Estimated by a model fitted to DFT

| Crystal | System | Theory | Binding energy (positive if they attract) (In_Hf(0) + Sb_Hf(+1) → In_Hf–Sb_Hf(+1)) [eV] |
|---|---|---|---|
| hafnon, HfSiO4 | complex of indium in place of one hafnium atom and an antimony atom occupying a hafnium site | estimated HSE06 | 0.02 |